Throughout this document, values are a machine-learned model's estimates of what the named functional would produce, not calculations or measurements. Some random noise has been added.

For the O_i defect attached to a vacancy whose nearest neighbours include one Al in Ge (Fd-3m) (remark: all defects neutral), the interstitial-to-cluster binding energy expected from ML-estimated HSE06 is 2.3 eV.
Note on the dopant-decorated vacancy SeP3V in Ge: overall cluster binding energy (all species neutral, positive when more stable than the fully separated parts) with ML-estimated HSE06 is about 6.16 eV.
With ML-estimated HSE06, the neutral binding energy (referenced to the two isolated neutral defects, positive if pairing is favoured) for Se at a site normally held by Si and a single H atom replacing Ge in adjacent positions in the SiGe, ordered as zinc blende (the real alloy is random) lattice is 2.3 eV.
Using ML-estimated HSE06, we find that the full dissociation energy (cost of separating the cluster into a vacancy and individual dopants, all neutral) for a vacancy decorated with two Sb and one P on adjacent substitutional sites in Ge (Fd-3m) is about 4.54 eV.
As for a defect pair in Ge with Au at an interstitial site next to an extra W atom between lattice sites, the neutral-pair binding energy with ML-estimated HSE06 comes out at about 0.87 eV.
Going by ML-estimated HSE06, the defect binding energy (pair and separate parts all uncharged, positive means bound) for a complex of the Al-on-Ge substitution and one Al atom in an interstitial position at nearest-neighbour separation in germanium should be 1.4 eV.
ML-estimated HSE06 puts the neutral-pair binding energy for a defect pair in Si (Fd-3m) with the Ba_Si substitutional defect next to an interstitial N atom at 2.47 eV.
For the first-neighbour pair formed by one Mg atom in place of a host Si atom and an interstitial Hf atom in silicon, the binding energy (separated minus paired, all defects neutral) expected from ML-estimated HSE06 is 2.5 eV.
At the ML-estimated HSE06 level, the defect-pair binding energy (all species neutral, positive for attraction) for a complex of Nb at an interstitial site and substitutional Nb on the Ge site at nearest-neighbour separation in SiGe, ordered as zinc blende (the real alloy is random) is about 1.49 eV.
At the ML-estimated HSE06 level, the neutral-pair binding energy for a defect pair in SiGe with In at a site normally held by Si next to an extra Co atom between lattice sites is 1.1 eV.
ML-estimated HSE06 neutral-state binding energy for SiGe with Sr substituting for Si sitting right next to one Zn atom in place of a host Ge atom: 2.0 eV.
In this work, the pair binding energy for the nearest-neighbour pair of Al on the Ge sublattice and the C_Ge substitutional defect in germanium (remark: all defects neutral) at the ML-estimated HSE06 level is 0.7 eV.
Turning to the dopant-decorated vacancy B2V in germanium, the ML-estimated HSE06 total association energy (energy released when the vacancy and all dopants come together, all species neutral) amounts to about 0.4 eV.
In the case of SiGe, ordered as zinc blende (the real alloy is random) containing In occupying one Si site and Pt at an interstitial site as nearest neighbours, the pair binding energy (neutral charge states, negative if unbound) from ML-estimated HSE06 is 1.1 eV.
Property: defect binding energy (pair and separate parts all uncharged, positive means bound); system: Al occupying one Si site immediately neighbouring substitutional Co in Si (Fd-3m); ML-estimated HSE06 value: about 0.2 eV.
